According to ML-r2SCAN, In6Sb2AsPt24 in P1 has a predicted Eg of 0.00 eV.

At the ML-r²SCAN+rVV10 with HSE06 band edges level, Cmc21 Y3GaO6(110) on P42/m La2Pd2O5(110) shows a valence band step from La₂Pd₂O₅ to Y₃GaO₆ of -1.31 eV.

At the ML-r2SCAN level, a dilute Sc solute in Rh in Fm-3m shows a solution energy referenced to the solute's elemental chemical potential of -2.36 eV.

According to ML-r²SCAN with HSE06's shift, silicon aluminum hafnium oxide glass (Si₀.₄₇Al₀.₄₆Hf₀.₀₇O₁.₇₇) (remark: a learned potential made the glass; this method failed a lab check) has a predicted Tauc gap of 6.29 eV.

According to ML-r²SCAN with HSE06 band edges, Zr on Y's site in YCuS2 in P63/mmc (in the growth that favours it most) (remark: further charges may be stable) has a defect formation enthalpy with the Fermi energy at midgap of 0.77 eV.

At the ML-r²SCAN+U+rVV10 level, monoclinic K₂CoBr₄ in P2₁/m shows a mh of 5.1 mₑ.

According to ML-r²SCAN with HSE06 band edges, ReO3 on Ge(111) (remark: this method failed a lab check) has a ΦBn of 0.47 eV.

According to ML-r²SCAN with HSE06 band edges, a film of Hf₅Si₃ on Si(110) (remark: this method failed a lab check) has a ΦBn of 0.38 eV.

At the ML-HSE06 level, aluminum strontium tantalum silicon oxide glass (Al₀.₃₃Sr₀.₂₄Ta₀.₂₄Si₀.₁₉O₁.₇₁₅) (remark: a learned potential made the glass) shows a predicted electronic gap counting tail states of 5.24 eV.

At the ML-r²SCAN+U level, Fe2O(SbO4) in C2/c (remark: without LO-TO splitting) shows a highest-frequency Γ mode without LO–TO splitting of 734 1/cm.

According to ML-r2SCAN, rhombohedral Ba₂AgO₂F in R3̄m has a mh of 8.3 mₑ.

According to ML-r²SCAN+rVV10, quasi-harmonic to first order, cubic lanthanum zirconate in Fd3̄m has an αV/3 at 300 K (r2SCAN) of 9.4 ppm/°C.